Predictions of a model fitted to DFT for known or invented materials (not first-principles results)

Calculations on the ErSb/Si(100) interface with ML-r²SCAN with HSE06 band edges (remark: this method failed a lab check; 4f levels left out) yield a ΦBn of 0.30 eV.